Machine-learning estimates, not calculations

rhombohedral Bi (01-12)/cubic YMg (111) junction by ML-r²SCAN+rVV10 -> work of interfacial separation 2.2 J m-2
rhombohedral LaAlO3 (10-14)/rhombohedral Sr3V2O8 (01-12) junction by ML-r²SCAN+rVV10 -> work of interfacial separation 1.3 J m-2
tetragonal CuAu (110)/tetragonal MoSi2 (110) junction by ML-r²SCAN+rVV10 -> work of interfacial separation 3 J m-2
tetragonal BaWO4 (001)/cubic BeTe (100) junction by ML-r²SCAN+rVV10 -> work of interfacial separation 1.2 J m-2
cubic ScAuSn (110)/tetragonal AgInTe2 (110) junction by ML-r²SCAN+rVV10 -> work of interfacial separation 1.6 J m-2
Pmmn Ag3Sn(001) on Cmcm Sr3Sn2O7(100) by ML-r²SCAN+rVV10 (remark: this method failed a lab check: work of separation) -> work of interfacial separation 0.7 J m-2
hexagonal Pd2Si (0001)/tetragonal Bi2O2Se (112) junction by ML-r²SCAN+rVV10 (remark: this method failed a lab check: work of separation) -> work of interfacial separation 1.2 J m-2
I4/mmm MoSi2(101) on F-43m BP(111)B by ML-r²SCAN+rVV10 (remark: this method failed a lab check: work of separation) -> work of interfacial separation 2.3 J m-2
C2/m Ni3Sn4(001) on Pnma SrZrO3(010) by ML-r²SCAN+rVV10 (remark: this method failed a lab check: work of separation) -> work of interfacial separation 1.2 J m-2
cubic Co (100)/hexagonal In2Se3 (10-10) junction by ML-r²SCAN+rVV10 (remark: this method failed a lab check: work of separation) -> work of interfacial separation 1.9 J m-2
hexagonal YCu5 (0001)/orthorhombic Zr3AlN (010) junction by ML-r²SCAN+rVV10 -> work of interfacial separation 3.5 J m-2
orthorhombic Sc2Se3 (001)/rhombohedral TiNb3O6 (10-11) junction by ML-r²SCAN+rVV10 -> work of interfacial separation 1.2 J m-2